Estimates from a network trained on simulations for known or invented materials (not calculations)

Compound & Space group & Method & States at the Fermi level [per eV per atom] \\
\hline
tetragonal Y$_{14}$Sc$_{5}$Si$_{9}$Sb$_{8}$ & No. 81 & ML-r²SCAN & 0.413 \\
rhombohedral DyAs$_{2}$C & No. 166 & ML-r²SCAN & 0.200 \\